# Machine-learning estimates for known or invented materials

BaCuMnSe3 (P21/m) by ML-r²SCAN -> spin polarisation of current 91 %
Ru2YGeSi (I4mm) by ML-r²SCAN -> spin polarisation of current 13 %